| Compound | Space group | Theory | Remark | Result |
|---|---|---|---|---|
| Ta3Ge on amorphous ZrO2 | - | ML-r²SCAN | a learned potential made the glass; this method failed a lab check | effective workfunction Φ_eff 4.02 eV |
| Ga3Mg2P | #146 | ML-r²SCAN | - | intrinsic resistivity at 300 K 42.4 μΩ·cm |